Learned estimates of DFT results (not simulated directly)

We ran ML-r2SCAN+rVV10 with HSE06 band edges on the Al(110)/ML BiOCl contact (remark: this method failed a lab check) and found that its electron barrier is -0.41 eV.

We ran ML-HSE06 + SOC on the ZnxCd1−xSe (x = 0.1875)–AlxGa1−xAs (x = 0.125) heterointerface, strained to InP (001) (remark: this method failed a lab check) and found that its electron barrier from the first layer into the second is 0.31 eV.

When YTa on amorphous Al2O3 is calculated with ML-DFT (r2SCAN) (remark: a learned potential made the glass; this method failed a lab check), the effective work function is 3.39 eV.

When Mg incorporated on the Bi sublattice (Mg_Bi) in Bi2Sn2Sb4Se11S3 (space group Pnnm) is calculated with ML-r2SCAN+rVV10 with HSE06 band edges (remark: further charges may be stable), the transition level above valence band (0/-1) is 0.07 eV.

We ran ML-r2SCAN with HSE06's shift on amorphous 80.2La2O3–19.8HfO2 (mol%) (remark: a learned potential made the glass; this method failed a lab check) and found that its estimated Tauc gap is 4.97 eV.

When a-Si0.84Sc0.16O1.62N0.2 is calculated with ML-hybrid DFT (HSE06) (remark: a learned potential made the glass), the estimated gap with tail states is 4.85 eV.

We ran ML-RPBE on the (001) surface of NiIrPt (space group P4/nmm) and found that its adsorption energy of N by RPBE is 1.03 eV.

When Sr2CaSe3 (space group Immm) is calculated with ML-hybrid DFT (HSE06), the estimated band gap is 3.07 eV.

When the Sr3P4(100) [Fdd2]/Ge(100) [Fd-3m] interface, lattice match 2 is calculated with ML-r2SCAN+rVV10 with HSE06 band edges, the valence offset (film less substrate) is -0.82 eV.

We ran ML-r2SCAN+rVV10 on Sb27Ta73 amorphous alloy (remark: a learned potential made the glass) and found that its Young's modulus is 122 GPa.

When Sc2Cu3Se2S4O18 (space group C2/c) is calculated with ML-r2SCAN and HSE06, the static dielectric constant is 9.0.

When a-Ge22Sb5Te73 is calculated with ML-r2SCAN+rVV10 (remark: a learned potential made the glass), the density is 5.50 g/cm³.

We ran ML-r2SCAN+rVV10 on Ga2PbTe4 (space group I422) and found that its estimated band gap is 0.84 eV.

We ran ML-HSE06 + SOC on the AlxGa1−xAs (x = 0.6875)–InxAl1−xAs (x = 0.25) heterointerface, strained to GaAs (001) (remark: this method failed a lab check) and found that its electron barrier from the first layer into the second is -0.11 eV.

When C vacancy migration in W4Hf9C (space group P6_3/mmc) (path: the easiest) is calculated with ML-r2SCAN on a learned potential's paths, the migration barrier is 3.80 eV.

When Sr3Ca4GeIr2N5 (space group P6_3/mmc) is calculated with ML-r2SCAN+rVV10, the plasma frequency is 1.93 eV.